Machine-learning estimates, not calculations

When tetragonal V$_{3}$S(110) on a cubic Li$_{2}$Te(110) substrate is calculated with surrogate r²SCAN+rVV10 (remark: this method failed a lab check: work of separation), the work of separation is 0.89 J/m². When R-3m CuAlO2(01-12) on Pnma SrHfO3(001) is calculated with surrogate r²SCAN+rVV10, the work of separation is 1.65 J/m². We ran surrogate r²SCAN+rVV10 on hexagonal La(0001) on a monoclinic ZrTe$_{3}$(001) substrate and found that its work of separation is 2 J/m². We ran surrogate r²SCAN+rVV10 on cubic Ca(110) on a cubic Sc$_{3}$InN(110) substrate and found that its work of separation is 1.41 J/m². We ran surrogate r²SCAN+rVV10 on hexagonal Er(10-10) on a hexagonal YbSi$_{2}$(11-21) substrate and found that its work of separation is 2.97 J/m². When cubic MgCu$_{2}$(110) on a hexagonal LiPd(0001) substrate is calculated with surrogate r²SCAN+rVV10, the work of separation is 2.89 J/m². When orthorhombic Ni$_{2}$Si(100) on a tetragonal In(110) substrate is calculated with surrogate r²SCAN+rVV10, the work of separation is 2.55 J/m². We ran surrogate r²SCAN+rVV10 on Fm-3m Cu(100) on P6422 TaSi2(0001) and found that its work of separation is 3.51 J/m². When hexagonal MoP(0001) on a cubic Ni$_{3}$Si(111) substrate is calculated with surrogate r²SCAN+rVV10, the work of separation is 4.84 J/m². When cubic NdCd(111) on a trigonal Mg$_{3}$Sb$_{2}$(0001) substrate is calculated with surrogate r²SCAN+rVV10 (remark: this method failed a lab check: work of separation), the work of separation is 1.49 J/m². We ran surrogate r²SCAN+rVV10 on cubic Al(100) on a tetragonal ZnIn$_{2}$Te$_{4}$(001) substrate (remark: this method failed a lab check: work of separation) and found that its work of separation is 0.75 J/m². We ran surrogate r²SCAN+rVV10 on tetragonal Ni$_{3}$P(100) on a cubic YSb(100) substrate and found that its work of separation is 2.25 J/m². When Cmc21 Si2N2O(100) on C2/m As2Te3(100) is calculated with surrogate r²SCAN+rVV10, the work of separation is 0.95 J/m². When Ba(110) bonded to LaScO$_{3}$(001) (orthorhombic perovskite type) is calculated with surrogate r²SCAN+rVV10 (remark: this method failed a lab check: a work of adhesion's change between two substrates), the work of separation is 0.8 J/m². When cubic LuS(100) on a hexagonal PdTe(0001) substrate is calculated with surrogate r²SCAN+rVV10, the work of separation is 2.12 J/m². When Pna21 CdP2(010) on Fm-3m CaO(100) is calculated with surrogate r²SCAN+rVV10, the work of separation is 0.5 J/m².